Learned estimates of DFT results (not simulated directly).

| crystal | method | remark | result |
|---|---|---|---|
| P in Mo at 500 K | ML-r2SCAN | - | free energy of solute segregation to grain boundaries -1.8 eV |
| amorphous Hf93Zr7 oxynitride with 71% N | ML-r²SCAN with HSE06's shift | a learned potential made the glass; this method failed a lab check | predicted Tauc-plot optical bandgap 2.9 eV |